Machine-learning estimates, not calculations

We ran estimated r2SCAN on Zr_Zn with a neighbouring V_Zn with charge 0 in zinc-blende ZnS and found that its kinetic barrier to long-range diffusion is 1.68 eV.